About these data: all values are estimated by a machine-learned model of the named method and are neither calculated nor measured. Some random noise has been added.

The ML-hybrid DFT (HSE06) data give the association energy for neutral pair from neutral constituents (positive means attraction) for Ca on Si's site next to Co on Si's site in zinc-blende SiGe (F-43m, an ordered alloy) as 0.5 eV.
The short answer is that the ML-DFT (r2SCAN) interfacial segregation energy for one Cl atom in an interstitial position at the buried interface of MoIr3 (relaxed from COD 1523680)-covered SiGe(001) (remark: an idealized interface) is about -2.9 eV.
If you need the impurity-modified work of separation for the aluminum(001)/B-terminated aluminum diboride (0001) boundary decorated with H impurities at 9.7e14 cm⁻² (remark: not checked against measurements), ML-DFT (r2SCAN) gives 0.97 J/m^2.
For the relaxed film-substrate work of separation for the silver(001)/polar orthorhombic hafnia-type hafnium oxide (210) junction incorporating a sheet density of 6.1e14 S atoms per cm² (remark: this method failed a lab check: a work of adhesion's change between two substrates), the ML-r2SCAN+rVV10 value is 1.1 J/m^2.
For zinc metatitanate (10-14) coated with titanium nitride (001), with C impurities at 6.2e14 cm⁻² at the boundary (remark: not checked against measurements), ML-DFT (r2SCAN) gives the separation energy per unit area (after relaxation, impurity kept on the side that minimizes the energy) as about 1.0 J/m^2.
If you need the relaxed interfacial work of separation for palladium(001) bonded to lead fluoride (111) with Cl at a coverage of 1 ML in between (remark: this method failed a lab check: a work of adhesion's change between two substrates), ML-r2SCAN+rVV10 gives about 0.7 J/m^2.
The ML-hybrid DFT (HSE06) number for the binding energy (neutral pair from neutral constituents, positive means attraction) of the C–vacancy complex (CTi–VO) in tetragonal SrTiO3 (No. 140) is 1.2 eV.
In this work, the binding energy of the complex (positive means attraction) for neutral pair from neutral constituents for the complex formed by a substitutional scandium atom and a substitutional silicon atom in carbon (No. 227) at the ML-hybrid DFT (HSE06) level is -0.29 eV.
When the interface between molybdenum(110) and V-terminated trivanadium silicide (001) containing 1/4 ML of O (remark: not checked against measurements) is treated with ML-DFT (r2SCAN), the work of separation is about 2.5 J/m^2.
